Approximate values from a learned model for real and hypothetical materials (not simulated directly):

When the interface of β-(In₀.₁₂₅Ga₀.₈₇₅)₂O₃ with β-Al₀.₂₅In₀.₂₅Ga₁.₅O₃, coherently strained to (001)-oriented β-In₀.₂₅Ga₁.₇₅O₃ is calculated with an ML model of a dielectric-dependent hybrid with spin–orbit coupling (remark: this method failed a lab check), the conduction band offset of β-Al₀.₂₅In₀.₂₅Ga₁.₅O₃ with respect to β-In₀.₂₅Ga₁.₇₅O₃ is 0.15 eV.